Estimates, from a fitted model

# ML-estimated bulk modulus B [GPa]
KI0.9Br0.1 is 12.6
RbAgTe (space group P4/nmm) is 24.4
LaMn6Sn6 is 61
ClGeO2Sb is 27.5
Nb0.49Mo0.51B2 is 285
Cr2.85Mn0.15C2 is 289
Nb2PdSe6 is 46.6
La3Gd3Ag2B6O19 is 122
SeCuSb is 58
TbAgSn is 72
ErAsO4 is 144
Eu0.94Sr0.06S is 59
Eu3Ge2MoO5 is 96
Mg4B6O13 is 171
CeCu2P2 is 96
LiScV2O7 (space group C2, #5) is 67
La2SiNi9 is 136
Sb1.97Bi0.03S3 (space group Pnma, #62) is 28.6
Ca0.3C0.7N is 60
Fe0.5Mg1.5SiO4 is 136
HO8Br3 is 17.2
La9Tl3PRu is 48.2
Re0.07Ni0.93B2 is 254
Ca0.97V0.052Ti0.468Si1.5O5 is 130
Ca3Dy2Fe2Ge3O15 is 138
Ca4CoSb2ClO3 is 57
Nb5S4 is 142
Sm2Si9Ru5 (space group I4/mmm, #139) is 171
Zr0.04Ga0.96 is 67
YGe6 is 76
ZnAsRu (space group P-62m, #189) is 135
Be4Cr2Te2S5 is 69